Learned estimates of DFT results for real and hypothetical materials (not first-principles results)

triclinic LiH2C5O4 (#2); ML-r2SCAN; clamped-ion dielectric permittivity ε(∞) 2.71
tetragonal Ba2Sb2O5 (#123); ML-r2SCAN; K_0 82 GPa
tetragonal TeS2 (tellurium disulfide) (#84), (201) facet; ML-r2SCAN+rVV10; IP 5.75 eV
orthorhombic Sr9H10EuN3O9 (#54); ML-r2SCAN+rVV10; effective mass of a hole (m*_h) 18.9 mₑ
trigonal BeSi2C2 (#156), silicon vacancy hopping, ion charge: 2, path: the easiest; ML-r2SCAN on a learned potential's paths; migration barrier 1.46 eV
rhombohedral BaNa3Se3 (#148); ML-r2SCAN; K_0 25.7 GPa
hexagonal HfTi2S3 (#187), (20-21) facet; ML-r2SCAN+rVV10; electron work function 3.58 eV
Ta9Zr7C12N6 (Pmm2), (021) surface; ML-r2SCAN; electron work function 3.32 eV
Ba0.5Pb0.5SnO3/LaInO3 interface, strained to KNbO3 (001); an ML model of a dielectric-dependent hybrid+SOC (remark: this method failed a lab check); VBM of Ba0.5Pb0.5SnO3 relative to LaInO3 -0.04 eV
cubic ordered Ga0.875Al0.125P (#216), substitutional zinc on the aluminum site; an ML model of the study of a defect (r2SCAN, against HSE06's band edges) (remark: further charges may be stable); defect formation enthalpy at mid-gap E_F under the growth conditions most favourable to the defect -0.14 eV
rhombohedral FePd6 (#166), (01-15) facet; ML-r2SCAN; energy of fluorine adsorption with the regularized-restored SCAN (r²SCAN) functional -0.32 eV
Cu3Au(111) bonded to Sr-terminated SrSnO3(010); ML-r2SCAN+rVV10 with HSE06 band edges; φ_Bn 0.77 eV
Pd(110)–1L GeS interface; ML-r2SCAN+rVV10 with HSE06 band edges (remark: this method failed a lab check); φ_Bn 1.14 eV
Cr(100)–1L ZrNCl interface; ML-r2SCAN+rVV10; unrelaxed separation energy per unit area 1.36 J/m2
orthorhombic SbAsS3 (#62), substitutional silver on the arsenic site; an ML model of the study of a defect (r2SCAN+rVV10, against HSE06's band edges) (remark: further charges may be stable); defect formation enthalpy at mid-gap E_F under the growth conditions most favourable to the defect 0.40 eV
orthorhombic CsCeAuSe3 (#63); ML-r2SCAN+rVV10; E_f -1.43 eV per atom
a-Ge0.48Ti0.44Nb0.08Ox; ML-r2SCAN with HSE06's shift (remark: a learned potential made the glass; this method failed a lab check); predicted optical band gap E_g from the Tauc plot 4.45 eV
Ni3SnGe2 (P6/mmm), (11-22) surface; ML-r2SCAN; energy of oxygen adsorption with the regularized-restored SCAN (r²SCAN) functional 0.33 eV
Ni3S2(10-11) (R32) on ZnAl2S4(100) (Fd-3m); ML-r2SCAN+rVV10 with HSE06 band edges (remark: this method failed a lab check); φ_Bn 1.08 eV
amorphous hafnium lanthanum boron oxynitride (Hf0.62La0.23B0.15O1.061N0.499); ML-r2SCAN with HSE06's shift (remark: a learned potential made the glass; this method failed a lab check); predicted optical band gap E_g from the Tauc plot 3.71 eV
a-Ge–Sb–Se (27 at.% Ge, 30 at.% Sb and 43 at.% Se); ML-r2SCAN+D3 (remark: a learned potential made the glass); formation energy per atom -0.08 eV per atom
triclinic B14H13Cl2NO2S (#2); ML-r2SCAN+rVV10; predicted VBM–CBM gap 3.86 eV
K2LiAgTe2 (Pmma), (001) surface; ML-r2SCAN+rVV10; IP 2.83 eV
a-Zr0.55Ta0.45Ox; ML-r2SCAN with HSE06's shift (remark: a learned potential made the glass; this method failed a lab check); predicted optical band gap E_g from the Tauc plot 4.81 eV
SnGe7Mo4P24 (P-1); ML-r2SCAN+rVV10; E_f -0.19 eV per atom
Nd4FeOS6 (P63mc), S and Nd on each other's sites, charge: 0; ML-r2SCAN; site-exchange energy for two neighboring atoms 4.32 eV
monoclinic C10H8N6 (#4); ML-r2SCAN+rVV10; shear elastic modulus 6.1 GPa
cubic Ni3Sb4O6F6 (#217), (Ni_Sb + Sb_Ni) defect complex, charge: 0; ML-r2SCAN+U; site-exchange energy for two neighboring atoms 2.95 eV
orthorhombic SiB4O8 (#32), oxygen vacancy hopping, ion charge: -2, path: the easiest; ML-r2SCAN on a learned potential's paths; migration barrier 1.62 eV
tetragonal Ba2InRh4Ga3 (#115); ML-r2SCAN; plasma frequency ω_p 3.28 eV
monoclinic Rb2NaAsO4 (#11), (Rb_As + As_Rb) defect complex, charge: 0; ML-r2SCAN; site-exchange energy for two neighboring atoms 6.27 eV
Pm-3m CsAu(110) on I4/mmm Ba2ZnN2(101); ML-r2SCAN+rVV10 with HSE06 band edges; VBM of CsAu relative to Ba2ZnN2 -0.25 eV